Task: estimate the ML-r2SCAN+rVV10 result for orthorhombic Ca₃SiO (110) deposited on rhombohedral Y₂C (0001) (remark: this method failed a lab check).
Answer: separation work 1.35 J/m^2

Task: estimate the ML-r2SCAN+rVV10 with HSE06 band edges result for a carbon atom occupying an arsenic lattice site in orthorhombic Ba₂SrAs₄ [Fdd2] (remark: further charges may be stable).
Answer: (0/−) CTL above the VBM 1.08 eV

Task: estimate the ML-HSE06, on the structure from r2SCANh result for NASICON-type TlTi₂(PO₄)₃.
Answer: ε_∞ (HSE06) 3.61

Q: What does ML-r2SCAN give for orthorhombic RbY(SeO₃)₂ [Pna2₁]?
A: The κ_L (avg., isotopically pure, 300 K, r2SCAN-BTE) is 0.82 W/mK.

Task: estimate the ML-r2SCAN result for tetragonal V₆SbP [P4₂22].
Answer: free-carrier plasma frequency 2.21 eV

Task: estimate the ML model of a learned potential result for Te₀.₅₅Ge₀.₃₈As₀.₀₇ glass.
Answer: density (d) 5.33 g/cm^3

Task: estimate the ML-r2SCAN result for a single Ba ↔ Ge site swap in orthorhombic BaGe (barium monogermanide) [Cmcm] (charge: 0).
Answer: formation energy of a close antisite pair 4.32 eV

Task: estimate the ML-RPBE result for a (1 1 1)-oriented monoclinic Sr₂PN₃ surface [C2/m].
Answer: RPBE ΔE_ads(*H) -0.15 eV

Q: What does ML-r2SCAN+D3 give for S₀.₇₉As₀.₁₂Ga₀.₀₉ glass (remark: a learned potential made the glass)?
A: The ΔE_f is -0.09 eV/atom.

Task: estimate the ML-r2SCAN result for a (0 1 1)-oriented orthorhombic Ho₂CuB₈O₁₆ surface [Pbam].
Answer: surface energy σ 0.91 J/m^2

Q: What does ML-HSE06 give for a (1 0 0)-oriented orthorhombic Zn₂MgTe₃ surface [Cmc2₁] (from the bulk band edges)?
A: The ionization potential is 5.96 eV.

Task: estimate the ML-r2SCAN+rVV10 result for monoclinic C₁₁H₁₄O₈ [P2₁].
Answer: bulk modulus 15.9 GPa

Q: What does ML-r2SCAN give for amorphous Ta38Ga27Fe22Ge13 oxide (remark: a learned potential made the glass)?
A: The static relative permittivity is 13.5.

Task: estimate the ML-r2SCAN result for a (0 1 1)-oriented orthorhombic Ce₃Cu₄Pd₄ surface [Immm].
Answer: WF 3.08 eV

Task: estimate the ML-r2SCAN result for tetragonal Na₂NiV₂O₇ [P-42₁m].
Answer: electron effective mass m* 19.0 mₑ

Task: estimate the ML-r2SCAN with HSE06 band edges result for a magnesium antisite on the bismuth site in orthorhombic Mg₂AgBiS₄ [Fmm2] (in the growth environment that most promotes this defect) (remark: further charges may be stable).
Answer: formation energy with the Fermi level at midgap 0.24 eV

Task: estimate the ML-r2SCAN result for rhombohedral Os₄Co₈Ga₃Si [R-3m].
Answer: free-carrier plasma frequency 3.60 eV

Task: estimate the ML-r2SCAN result for trigonal FrPtIO₆ [P312].
Answer: static ε_r 7.3

Task: estimate the ML-r2SCAN, quasi-harmonic to first order result for tetragonal LaZn₉Fe₄Ru [I4/mmm].
Answer: r²SCAN orientation-averaged coefficient of linear thermal expansion at 300 K 14.4 ppm/°C

Q: What does ML-r2SCAN give for a (1 0 2)-oriented tetragonal Ca₂CdZnS₄ surface [I-42m]?
A: The ionization potential is 5.55 eV.

Task: estimate the ML-r2SCAN result for a (0 0 1)-oriented monoclinic Mg₂ZrSnO₆ surface [C2/m].
Answer: ΔE_ads(CO) at the r²SCAN level -0.53 eV

Task: estimate the ML model of a dielectric-dependent hybrid + SOC result for the junction between NaNbₓSb₁₋ₓO₃ (x = 0.75) and LaAlₓIn₁₋ₓO₃ (x = 0.5), strained to PbSnO₃ (001) (remark: this method failed a lab check).
Answer: E_v(NaNb₀.₇₅Sb₀.₂₅O₃) - E_v(LaAl₀.₅In₀.₅O₃) 0.16 eV

Task: estimate the ML-r2SCAN result for tetragonal Sc₂IrPt₈ [P4/mmm].
Answer: bulk modulus 234 GPa

Q: What does ML-HSE06, on the structure from r2SCANh give for monoclinic GaIn₂Sb₃ [Cc]?
A: The ε_∞ (HSE06) is 14.2.